Predictions of a model fitted to DFT for known or invented materials:

Q: What does ML-r2SCAN+rVV10 with HSE06 band edges give for monolayer MoTe2 on NiAl(110) (remark: this method failed a lab check)?
A: The n-type barrier height is 0.54 eV.

Q: What does ML-r2SCAN+U+rVV10 give for SbNbO5 (P4/n, no. 85)?
A: The modulus of rigidity is 60 GPa.

Task: estimate the ML-r2SCAN result for a Mg/β-Ga2O3(-201) Schottky junction.
Answer: energy per unit interface area -5.57 J/m^2

Task: estimate the ML-r2SCAN+rVV10 with HSE06 band edges result for monolayer WSe2 on CoSi2(110) (remark: this method failed a lab check).
Answer: n-type barrier height 0.86 eV

Q: What does ML-RPBE give for the Y3N2 (103) surface (Fddd, no. 70)?
A: The adsorption energy of OH calculated with the RPBE functional is -2.24 eV.

Q: What does ML-r2SCAN give for the CaBiO3 (112) surface (C2/m, no. 12) (from the bulk band edges)?
A: The ionization potential is 5.14 eV.

Task: estimate the ML-r2SCAN result for a neutral C vacancy in Ti2NbC3 (Pnma, no. 62) (μ_C at the C-rich limit).
Answer: formation energy 0.20 eV

Task: estimate the ML-r2SCAN+rVV10 result for hexagonal YGa2(11-20)/wurtzite-stannite Cu2MgSiS4(110) (remark: this method failed a lab check).
Answer: ideal work of separation 0.96 J/m^2

Task: estimate the ML-r2SCAN result for yttrium disilicide (I41/amd, no. 141).
Answer: modulus of rigidity 23.0 GPa

Q: What does ML-r2SCAN+rVV10 with HSE06 band edges give for a film of Bi(0001) on YVO4(110) (zircon structure)?
A: The n-type barrier height is 0.35 eV.

Task: estimate the ML-r2SCAN+rVV10 with HSE06 band edges result for rhombohedral Bi2Te2S(0001) deposited on cubic AlAs(111)A.
Answer: valence band offset of Bi2Te2S with respect to AlAs -0.58 eV

Q: What does ML-r2SCAN give for the Ca2Pd3Si (01-15) surface (R-3m, no. 166)?
A: The γ_surf is 1.06 J/m^2.

Task: estimate the ML-r2SCAN result for the Sn–Pt antisite pair in La2Pt4InSn3 (P-4m2, no. 115) (charge: 0).
Answer: E_f (close antisite pair) 1.09 eV

Task: estimate the ML-r2SCAN+rVV10 result for the Mg3Pt5 (191) surface (Cmmm, no. 65).
Answer: work function 4.59 eV

Task: estimate the ML-r2SCAN+rVV10 with HSE06 band edges result for a P-on-Mg antisite in MgP2 (P21/c, no. 14) (remark: further charges may be stable).
Answer: donor level (1+/0) above Ev 0.99 eV

Task: estimate the ML-r2SCAN+D3 result for Te-Se-As glass (37 at.% Se and 25 at.% As, balance Te) (remark: a learned potential made the glass).
Answer: energy of formation (E_form) 0.05 eV/atom

Task: estimate the ML-r2SCAN result for SrSc4In5 (P4/mmm).
Answer: bare plasma frequency ωpl 3.19 eV

Task: estimate the ML-r2SCAN result for Be in Al at 450 K.
Answer: ΔG_seg (bulk → GB) -0.38 eV

Q: What does ML-HSE06 give for a Sb vacancy in InAl3Sb4 (I-42m, no. 121) (remark: further charges may be stable)?
A: The acceptor level (0/1-) above Ev is 0.73 eV.

Task: estimate the ML-r2SCAN result for CsK2Gd2FeSe6 (Cc, no. 9).
Answer: total (electronic + ionic) dielectric constant 11.2

Q: What does ML-r2SCAN+rVV10 with HSE06 band edges give for hexagonal AlN(11-20) deposited on tetragonal SnO(001)?
A: The valence band offset of AlN with respect to SnO is -1.89 eV.

Task: estimate the ML-r2SCAN result for amorphous Fe78Sn11B11 (remark: a learned potential made the glass).
Answer: formation energy relative to the pure elements 0.13 eV/atom

Task: estimate the ML-r2SCAN+rVV10 with HSE06 band edges result for a film of Ir(111) on LiCl(110) (rock salt structure).
Answer: n-type barrier height 4.38 eV

Q: What does ML-r2SCAN give for the amorphous Al2O3/ZrAl interface (remark: a learned potential made the glass; this method failed a lab check)?
A: The EWF is 3.74 eV.